Surrogate-model predictions

* I4/mmm TiAl3(112) on I-42d CuBSe2(101): ML-predicted r2SCAN+rVV10 (remark: this method failed a lab check: work of separation) work of separation per unit area 1.79 J m⁻²
* hexagonal rhenium(10-11)/orthorhombic copper germanide (001) interface: ML-predicted r2SCAN+rVV10 work of separation per unit area 4 J m⁻²
* Pm-3m LaB6(111) on Fm-3m NdSe(100): ML-predicted r2SCAN+rVV10 work of separation per unit area 1.24 J m⁻²
* orthorhombic Cu2SnTe3(010)/monoclinic Co2Al9(101) interface: ML-predicted r2SCAN+rVV10 work of separation per unit area 1.59 J m⁻²
* P6/mmm AlB2(10-11) on Pm-3m Ni3Si(111): ML-predicted r2SCAN+rVV10 work of separation per unit area 3.62 J m⁻²
* orthorhombic hafnium pentatelluride (010)/hexagonal Hf5Si3(0001) interface: ML-predicted r2SCAN+rVV10 work of separation per unit area 1.88 J m⁻²
* orthorhombic magnesium silicon nitride (010)/ε-ZnO2H2(001) interface: ML-predicted r2SCAN+rVV10 work of separation per unit area 3.11 J m⁻²
* fcc aluminum(100)/cubic TiW(110) [bcc (110)] interface: ML-predicted r2SCAN+rVV10 work of separation per unit area 3.9 J m⁻²
* fcc thorium(100)/cubic erbium antimonide (100) interface: ML-predicted r2SCAN+rVV10 work of separation per unit area 1.89 J m⁻²
* P6/mmm ZrB2(11-20) on Pm-3m HoMg(100): ML-predicted r2SCAN+rVV10 work of separation per unit area 3.43 J m⁻²
* cubic calcium(100)/fcc silver(100) interface: ML-predicted r2SCAN+rVV10 work of separation per unit area 1.68 J m⁻²
* Pm-3m YbHg(110) on Fm-3m Na2S(110): ML-predicted r2SCAN+rVV10 (remark: this method failed a lab check: work of separation) work of separation per unit area 0.88 J m⁻²